Learned estimates of DFT results for materials that may not exist

At the ML-r2SCAN+rVV10 level, 1L PtS₂ contacted by PtTe shows an unrelaxed work of adhesion of 0.34 J m⁻².
At the ML-r2SCAN+D3 level, melt-quenched amorphous As–Sb–Te (20 at.% As, 21 at.% Sb and 59 at.% Te) (remark: a learned potential made the glass) shows an energy of formation per atom of 0.06 eV/atom.
At the ML-r2SCAN and r2SCAN+rVV10 level, monoclinic KPrSiSe₄ [P2₁] shows a static relative permittivity of 9.9.
At the ML-r2SCAN+rVV10 level, Im-3m Li(111) on Cmcm SnSe(010) (remark: this method failed a lab check) shows an ideal work of separation (W_sep) of 1.27 J m⁻².
According to ML-r2SCAN+rVV10, melt-quenched amorphous Ge–As–Te–Se (29 at.% Ge, 13 at.% As, 30 at.% Te and 28 at.% Se) (remark: a learned potential made the glass) has a dens. of 4.88 g/cm³.
At the ML-r2SCAN+rVV10 with HSE06 band edges level, a F-site vacancy in orthorhombic FeC₆F₅ [Cmcm] (remark: further charges may be stable) shows a trap level E_t − E_v (+1/0) of 0.29 eV.
At the ML-r²SCAN level, melt-quenched amorphous Al-La-O (cation ratio Al:La = 91:9) (remark: a learned potential made the glass) shows a low-frequency dielectric constant of 10.1.
According to ML-HSE06+SOC, the interface of InAs₀.₉₃₇₅Sb₀.₀₆₂₅ with In₀.₃₁₂₅Al₀.₁₈₇₅Ga₀.₅P grown on In₀.₃₇₅Ga₀.₆₂₅As(001) (remark: this method failed a lab check) has a valence band step from the second layer to the first layer of 0.64 eV.
According to ML-r²SCAN, monoclinic Zn₄SnS₆ (zinc tin sulfide) [Cc] has an estimated bandgap energy of 1.91 eV.
According to ML-HSE06, Ga on Hg's site in HgGa4As4Se [R3m] (remark: further charges may be stable) has a trap level E_t − E_v (+1/0) of 0.97 eV.
According to ML-r2SCAN+rVV10, triclinic Nb₈TeSe₇I₄Br₄ [P1̄] has an average electron effective mass of 3.0 m0.
At the ML-r²SCAN level, a (0 0 1)-oriented surface of tetragonal Ti₂CrPt₉ intermetallic [P4/mmm] shows a WF of 4.71 eV.
At the ML-r²SCAN level, melt-quenched amorphous zirconium aluminum lanthanum hafnium oxide (Al/(Zr+Al+La+Hf) = 0.26, La/(Zr+Al+La+Hf) = 0.25, Hf/(Zr+Al+La+Hf) = 0.17) (remark: a learned potential made the glass) shows a low-frequency dielectric constant of 19.8.
According to ML-HSE06, tetragonal Ga₃Sn₅F₁₉ (gallium tin fluoride) [P4₂/mcm] has an estimated bandgap energy of 4.95 eV.
According to ML-r2SCAN+rVV10 with HSE06 band edges, the InSe(0001) [P6̄m2]/MgGeP₂(001) [I4̄2d] interface has a valence band step from the substrate to the film of -0.01 eV.
At the ML-r²SCAN level, monoclinic CuP₂ (copper phosphide) [P2₁/c] shows an optical permittivity ε_opt of 14.3.